Calculated results with some random noise added

At the approximate HSE06 level, a La_Hf substitution next to yttrium on the hafnium site in HfSiO4 in I41/amd shows an energy lowering upon pairing, La_Hf(-1) + Y_Hf(-1) → La_Hf–Y_Hf(-2) of -0.07 eV. At the approximate HSE06 level, Ca on Hf's site next to Ta on Hf's site in monoclinic HfO2 (remark: the host may rearrange around Ca_Hf(0)) shows a binding energy (positive if they attract) (between neutral defects) of 3.41 eV. At the approximate HSE06 level, Ga(Ge) diffusing via V(Ge) [-5] in rutile GeO2 (remark: The guest and the vacancy have formal charges of one sign, so they may repel, and be kept together only by the definition) shows an energy barrier for diffusion (excluding formation) (along [1 -1 0]) of 2.61 eV. At the approximate HSE06 level, gallium at a silicon site next to a F_i interstitial in 4H-SiC (remark: at or just beyond a band edge in HSE06) shows a ε(+1/0) referenced to the valence band edge of -0.55 eV. According to approximate HSE06, the V_Si-H_i pair in silicon has a reaction energy gain for v_Si(-1) + H_i(+1) → v_Si–H_i(0) of 2.01 eV. According to approximate HSE06, the F_O-V_O complex in Hf0.5Zr0.5O2 in hafnia's polar orthorhombic form, with Hf and Zr in alternate (001) planes has a complex binding energy for total charge 0 of 0.34 eV. According to approximate HSE06, the C_O-Ti_In complex in bixbyite In2O3 (remark: the host may rearrange around C_O–Ti_In(+5); C_O–Ti_In(+5) may not be converged; the host may rearrange around C_O(+4)) has a binding energy (positive if they attract) (C_O(+4) + Ti_In(+1) → C_O–Ti_In(+5)) of -0.63 eV. At the approximate HSE06 level, the Hf_Ga-S_O complex in beta-Ga2O3 in C2/m shows a binding energy of the complex formed via Hf_Ga(+1) + S_O(0) → Hf_Ga–S_O(+1) of -0.41 eV. According to approximate HSE06, the Ge_Al-N_O pair in α-Al2O3 has a +2/+1 level relative to the VBM of 0.66 eV. According to approximate HSE06, As on Si's site next to a vacancy of Si in α-quartz SiO2 (remark: As_Si–v_Si(-3) may not be converged; As_Si–v_Si(-5) can rearrange into a lower defect; the host may rearrange around As_Si–v_Si(-5); As_Si–v_Si(-5) may not be converged) has a -3/-5 charge-state transition energy above the VBM of 6.19 eV. According to approximate HSE06, a nearest-neighbor pair of Zn at a Ga site and substitutional Be on the Ga sublattice in wurtzite GaN has a charge-conserving binding energy for Be_Ga(0) + Zn_Ga(-1) → Be_Ga–Zn_Ga(-1) of 0.66 eV. According to approximate HSE06, a complex of carbon at a nitrogen site and yttrium on the aluminum site in wurtzite AlN (remark: C_N–Y_Al(+4) may not be converged; C_N(+5) may not be converged) has a binding energy (positive if they attract) (Fermi level at the valence band's top) of 0.94 eV. According to approximate HSE06, substitutional As on the Ga sublattice next to Si on the Ga site in zinc-blende GaAs has a pair binding energy at total charge +2 of -0.4 eV. According to approximate HSE06, the V_O-V_O complex in InGaZnO4 in P2/m (an ordered alloy) (remark: v_O–v_O(+4) may not be converged) has a binding energy (positive if they attract) (Fermi level at the valence band's top) of -0.36 eV. According to approximate HSE06, the Mg_C-S_C pair in diamond has a E_B (neutral) of 7.19 eV. At the approximate r2SCAN level, F_i^-1 in zinc-blende GaP shows a migration barrier (in all three dimensions) of 1.06 eV. According to approximate HSE06, the Al_Zn-Cl_S pair in zinc-blende ZnS (remark: Al_Zn–Cl_S(+2) is lower with its parts further apart) has a binding energy (positive if they attract) (Fermi level at the valence band's top) of -0.91 eV. At the approximate HSE06 level, a complex of an Al atom occupying a La site and Hf at a La site in hexagonal La2O3 in P-3m1 (remark: the host may rearrange around Al_La–Hf_La(+2)) shows a binding energy (positive if they attract) (Fermi level at the host's own trapped hole's level) of 0.26 eV. At the approximate HSE06 level, substitutional fluorine on the oxygen sublattice next to nitrogen on the oxygen site in C-type Sc2O3 shows a reaction energy gain for F_O(-1) + N_O(-1) → F_O–N_O(-2) of -0.16 eV. According to approximate r2SCAN, N migration by the interstitial mechanism in Y2O3 in Ia-3 (bixbyite, charge -3) (remark: In r2SCAN a form with the displaced host atom further from the guest, or the host further rearranged, lies up to 0.3 eV below the lowest compact form) has a migration barrier (in all three dimensions) of 2.26 eV. According to approximate HSE06, a complex of Be at a B site and a V_B vacancy in h-BN (remark: Be_B–v_B(0) can rearrange into a lower defect; Be_B–v_B(0) has rearranged away from the named sites; Be_B–v_B can rearrange into a lower defect; v_B can rearrange into a lower defect) has a binding energy, neutral complex from neutral partners of 2.4 eV. According to approximate r2SCAN, mobile interstitial Al, q = +3 in ZrO2 in P21/c (monoclinic) has a long-range migration barrier (within the (1 0 0) plane) of 2.04 eV. According to approximate r2SCAN, Ti-site Mn with an adjacent Ti vacancy in TiN (rock-salt) has a migration enthalpy (in all three dimensions) of 4.02 eV. According to approximate HSE06, fluorine in place of one oxygen atom next to a vacancy on the oxygen site in B4 ZnO has a transition level above valence band (+3/+1) of 1.57 eV.